Compound	Method	Remark	W_sep [J/m²]
I-4m2 KGa3(112) on P42/nmc ZrO2(001)	ML-r²SCAN+rVV10	this method failed a lab check	0.7
bcc W(111) covered by hexagonal MoS2(0001), coincidence cell 3	ML-r²SCAN+rVV10	this method failed a lab check	1.7
cubic BeS(100) covered by orthorhombic PdSi(111)	ML-r²SCAN+rVV10	this method failed a lab check	1.1
rhombohedral BaTiO3(11-20) covered by MAX-phase Zr2InN(0001)	ML-r²SCAN+rVV10	this method failed a lab check	2.5
F-43m CdTe(110) on P42/n Hf3Ge(110)	ML-r²SCAN+rVV10	this method failed a lab check	2.1
pyroxene-type BiGaO3(001) covered by tetragonal PrOCl(001)	ML-r²SCAN+rVV10	this method failed a lab check	0.6
hexagonal WS2(0001) covered by cubic SrTe(100), coincidence cell 2	ML-r²SCAN+rVV10	this method failed a lab check	0.3
rhombohedral Al2O3(0001) covered by benitoite-type BaTiSi3O9(0001), coincidence cell 2	ML-r²SCAN+rVV10	this method failed a lab check	2.5
cubic SrF2(110) covered by tetragonal TaP(103), coincidence cell 2	ML-r²SCAN+rVV10	this method failed a lab check	0.6
Fd-3m CoAl2O4(100) on P21/c ZrO2(111)	ML-r²SCAN+rVV10	this method failed a lab check	2.7
orthorhombic ZrGeTe4(010) covered by rutile IrO2(110)	ML-r²SCAN+rVV10	this method failed a lab check	0.9
BaGa2O4(0001) [P6322] covered by cubic GeTe(110)	ML-r²SCAN+rVV10	this method failed a lab check	0.9
cubic GeTe(110) covered by marcasite-type OsSb2(010)	ML-r²SCAN+rVV10	this method failed a lab check	1.0
cubic AgBr(100) covered by hexagonal CdS(10-10)	ML-r²SCAN+rVV10	this method failed a lab check	0.6
orthorhombic TlI(010) covered by trigonal SnS2(0001), coincidence cell 3	ML-r²SCAN+rVV10	this method failed a lab check	0.2
cubic ScAuSn(110) covered by cubic PtSn2(110)	ML-r²SCAN+rVV10	this method failed a lab check	2.0
C2/m Ni3Sn4(001) on P63/mmc Ti(0001), fit 2	ML-r²SCAN+rVV10	this method failed a lab check	3.4
hexagonal Ru(0001) covered by cubic RbGeI3(110)	ML-r²SCAN+rVV10	this method failed a lab check	1.4
monoclinic NbAs2(10-1) covered by rhombohedral Y2C(0001)	ML-r²SCAN+rVV10	this method failed a lab check	2.8
hexagonal LaGa2(10-12) covered by δ-NbN(100)	ML-r²SCAN+rVV10	this method failed a lab check	1.7
P63/mmc Mg(0001) on Pnma Sr2Si(010), fit 3	ML-r²SCAN+rVV10	this method failed a lab check	1.0
Pnma Ni2Si(101) on Cmcm ZrSi2(021), fit 2	ML-r²SCAN+rVV10	this method failed a lab check	3.4
monoclinic BiVO4(110) covered by cubic CuI(110), coincidence cell 2	ML-r²SCAN+rVV10	this method failed a lab check	0.3
SiC(110) [F-43m] covered by orthorhombic SrGd2O4(001)	ML-r²SCAN+rVV10	this method failed a lab check	2.0